These calculated values have been blurred a little, so none is exact

F on the C sublattice with a single Ti atom replacing Si as its nearest neighbour in 4H-SiC was studied in approximate HSE06, where its transition level above valence band (+1/0) equals 2.2 eV.
S on the O sublattice as a nearest neighbour of the W-on-Hf substitution in monoclinic HfO2 (P21/c) was studied in approximate HSE06 (remark: a level of S_O–W_Hf may be missing), where its depth of the +4/+2 level below the CBM equals 3.86 eV.
A Ti atom occupying an Al site beside C at an Al site in α-Al2O3 was studied in approximate HSE06, where its binding energy of the pair in charge state +2 equals 0.69 eV.